Surrogate-model predictions for materials that may not exist (not simulated directly).

As1 Ga1 (space group P6_3mc, no. 186), Ba incorporated on the Ga sublattice (Ba_{Ga}) | ML-r²SCAN with HSE06 band edges (remark: further charges may be stable) | transition level above valence band (0/-1): 0.23 eV
MgAu(110)/MgO(100) Schottky contact | ML-r²SCAN+rVV10 with HSE06 band edges (remark: this method failed a lab check) | electron barrier: 3.23 eV
Li12Cd6In (space group R-3), (10-11) surface | ML-r2SCAN meta-GGA | adsorption energy of H by r2SCAN: -0.41 eV
interface of AlGaAs (Al content 12.5%) with AlPSb (Sb content 37.5%) grown on Al0.4375Ga0.5625P(001) | ML-HSE06 + spin-orbit coupling (remark: this method failed a lab check) | hole barrier from the first layer into the second: -0.08 eV